# Approximate values from a learned model

ML-r²SCAN predicts that Na2Y2Ta2Ni2H13 [No. 216] has a shear modulus of 56 GPa.

ML-r²SCAN predicts that a v_In[0] center in ScIn(AsO4)2 [No. 119] (In-rich limit) has a formation energy of 11.14 eV.

ML-HSE predicts that N on S's site in Ag2CdSnSe3S [Cm] (remark: further charges may be stable) has a transition level above valence band (+1/0) of 0.01 eV.

ML-r2SCAN+rVV10 predicts that Pn-3m Cu2O(111) on Cmce Ba5Sb4(001), fit 2 (remark: this method failed a lab check) has a work of separation of 1.43 J/m².

ML-r2SCAN with HSE06 band edges gives a Mg_Dy center in Dy7GaS7F10 [No. 166] (remark: further charges may be stable; 4f levels left out) a transition level above valence band (0/-1) of 0.58 eV.

ML-r²SCAN gives NaMgIrH6 [No. 215] an electron effective mass of 0.54 m_e.

ML-r²SCAN gives a-Ga0.61Ge0.2Sb0.19 (remark: a learned potential made the glass) a static dielectric constant of 23.8.

ML-r2SCAN with HSE06's shift predicts that amorphous Lu43Ca32B25 oxide (remark: a learned potential made the glass; this method failed a lab check) has a predicted Tauc gap of 5.40 eV.

ML-r²SCAN predicts that Sr5CaTe6 [No. 12] has a bulk modulus of 36.0 GPa.

ML-r2SCAN+rVV10 gives amorphous Ge52Ta48 oxide (remark: a learned potential made the glass) a formation energy of -2.39 eV/atom.

ML-HSE gives K2Nb4O11 [P-1] an electronic permittivity of 4.22.

ML-r²SCAN gives Sr9Tb3AlRh2O18 [No. 15] a formation energy of -2.95 eV/atom.

an ML model of a dielectric-dependent hybrid with spin–orbit coupling predicts that the β-Al0.5In0.25Ga1.25O3/β-Al0.75In0.25GaO3 heterojunction (substrate: β-Al1.25In0.25Ga0.5O3(−201)) (remark: this method failed a lab check) has a hole barrier from the first layer into the second of 0.10 eV.

ML-HSE06 on a learned potential's paths predicts that migration of the S interstitial in Tl2Pt5S6 [No. 14] (path: the easiest) has a migration barrier of 0.86 eV.

ML-r²SCAN predicts that MgSc2Se4 [P21/c] has an electronic permittivity of 7.94.

ML-r²SCAN predicts that the (001) surface of Mg5Ag2Sb4 [No. 35] has an ionization potential of 4.61 eV.

ML-r²SCAN gives melt-quenched amorphous Si0.95Y0.05O1.98 (remark: a learned potential made the glass) a predicted gap with tail states of 5.18 eV.

ML-r2SCAN with HSE06's shift gives amorphous B49Si43P8 oxide (remark: a learned potential made the glass; this method failed a lab check) a predicted Tauc gap of 8.07 eV.

ML-r2SCAN with hybrid band edges predicts that amorphous Hf0.6Pr0.4O1.8 on GaN (remark: a learned potential made the glass; this method failed a lab check; 4f levels left out) has an electron barrier of 1.78 eV.

ML-r2SCAN+rVV10 predicts that a Ni3B(001) [Pnma]/InGaSb2(100) [P-4m2] [zincblende (110)] junction (remark: this method failed a lab check) has a work of separation of 2.48 J/m².

ML-r²SCAN gives Ti8Co14Bi2H43 [No. 71] a plasma frequency of 1.37 eV.

ML-r²SCAN gives HfTaAg3Pd [No. 12] a shear modulus of 48.1 GPa.

ML-r2SCAN+rVV10 gives the (110) surface of MnCu3As2 [No. 99] a work function of 4.69 eV.

ML-r²SCAN gives Y2Pd5Ag [I4/mmm] a formation energy of -0.81 eV/atom.

ML-r²SCAN predicts that the (11-1) surface of SrCdB2O5 [No. 15] has an ionization potential of 5.81 eV.

ML-r2SCAN+rVV10 with HSE06 band edges gives Al2O3(0001) [R-3c] on an YCrO3(110) [Pnma] substrate a valence offset (film less substrate) of -1.28 eV.

ML-r²SCAN gives a v_O[0] center in double perovskite Ba2InNbO6 (O-rich limit) a formation energy of 5.10 eV.

ML-r2SCAN with HSE06 band edges predicts that a film of PdGe on SiGe(001) (remark: this method failed a lab check) has an electron barrier of 0.79 eV.

ML-r2SCAN+rVV10 predicts that Ca7H6NKO3S2 [No. 19] has a hole mass of 8.8 m_e.

ML-r2SCAN+U gives Nb2VNi2IrO10 [R3m] a predicted band gap of 0.74 eV.

ML-HSE predicts that the (10-1) surface of AgBiF4 [No. 1] (from the bulk band edges) has an ionization potential of 7.18 eV.

ML-r2SCAN and r2SCAN+rVV10 gives Bi4Sb2O9 [No. 147] a static dielectric constant of 19.5.